Estimated by a model fitted to DFT

According to ML-estimated r²SCAN+rVV10, Nb₂Se (001) (C2/m)/InGaO₃ (101̄2) (P6₃/mmc) (remark: this method failed a lab check: work of separation) has a work of separation of 1.6 J/m². According to ML-estimated r²SCAN+rVV10, Lu (0001) (P6₃/mmc)/Y₄C₅ (010) (Pbam) has a work of separation of 3.3 J/m². According to ML-estimated r²SCAN+rVV10, Fd-3m HfMo2(110) on P4/mmm FePt(001) has a work of separation of 4.8 J/m². At the ML-estimated r²SCAN+rVV10 level, SrMg (100) (Pm3̄m)/ErMg (100) (Pm3̄m) shows a work of separation of 1.7 J/m². According to ML-estimated r²SCAN+rVV10, Ti₃AlN (110) (Pm3̄m)/BiFeO₃ (112̄0) (R3c) (remark: this method failed a lab check: work of separation) has a work of separation of 4.7 J/m². According to ML-estimated r²SCAN+rVV10, Cmcm YGe(001) on Fm-3m Ni(111) has a work of separation of 2.9 J/m². At the ML-estimated r²SCAN+rVV10 level, Fm-3m MgSe(100) on R-3m Ba2NF(10-14) shows a work of separation of 1 J/m². According to ML-estimated r²SCAN+rVV10, HfN (100) (Fm3̄m)/Ga₃PO₇ (112̄0) (R3m) (remark: this method failed a lab check: work of separation) has a work of separation of 3.3 J/m². According to ML-estimated r²SCAN+rVV10, P-3m1 Sm2O2S(0001) on P42/mnm TiO2(110) has a work of separation of 1.2 J/m². According to ML-estimated r²SCAN+rVV10, TaN (112̄0) (P6̄m2)/Rb₂Te (111) (Fm3̄m) (remark: this method failed a lab check: work of separation) has a work of separation of 1.1 J/m². At the ML-estimated r²SCAN+rVV10 level, LuS (100) (Fm3̄m)/CaI₂ (0001) (P3̄m1) (remark: this method failed a lab check: work of separation) shows a work of separation of 0.4 J/m². According to ML-estimated r²SCAN+rVV10, W₂B (101) (I4/mcm)/AgInSe₂ (110) (I4̄2d) (remark: this method failed a lab check: work of separation) has a work of separation of 2.4 J/m². According to ML-estimated r²SCAN+rVV10, ScB₁₂ (111) (Fm3̄m)/FeB (001) (Pnma) has a work of separation of 5 J/m². At the ML-estimated r²SCAN+rVV10 level, V (100) (Im3̄m)/InGaSb₂ (001) (P4̄m2) [zincblende (100)] (remark: this method failed a lab check: work of separation) shows a work of separation of 2.8 J/m². According to ML-estimated r²SCAN+rVV10, WO₃ (001) (P4/nmm)/Ba₂OTe (001) (P4/nmm) has a work of separation of 0.4 J/m². According to ML-estimated r²SCAN+rVV10, CaAg (010) (Cmcm)/AlNbO₄ (110) (C2/m) (remark: this method failed a lab check: work of separation) has a work of separation of 1.4 J/m². At the ML-estimated r²SCAN+rVV10 level, Pd₃B (001) (Pnma)/Sc₂Se₃ (001) (Fddd) (remark: this method failed a lab check: work of separation) shows a work of separation of 1.3 J/m². At the ML-estimated r²SCAN+rVV10 level, ScPdSb (110) (F4̄3m)/SnO₂ (110) (P4₂/mnm) shows a work of separation of 1.7 J/m². According to ML-estimated r²SCAN+rVV10, Ba₂CaWO₆ (110) (I4/m)/SrHfO₃ (010) (Pnma) has a work of separation of 2.8 J/m². According to ML-estimated r²SCAN+rVV10, Ba (110)/Al-terminated Ta₂AlC (0001) (211 MAX structure) (remark: this method has passed no lab check, and failed one on pairs that react) has a work of separation of 1.7 J/m². According to ML-estimated r²SCAN+rVV10, W₂C (010) (Pbcn)/PbBr₂ (001) (Pnma) (remark: this method failed a lab check: work of separation) has a work of separation of 1.4 J/m². At the ML-estimated r²SCAN+rVV10 level, SrF₂ (110) (Fm3̄m)/Cu₃NbSe₄ (110) (P4̄3m) shows a work of separation of 0.5 J/m². At the ML-estimated r²SCAN+rVV10 level, ZrS₃ (001) (P2₁/m)/BaCu₂Se₂ (001) (Pnma) shows a work of separation of 0.4 J/m². According to ML-estimated r²SCAN+rVV10, TiC (100) (Fm3̄m)/V (100) (Im3̄m) has a work of separation of 4.9 J/m².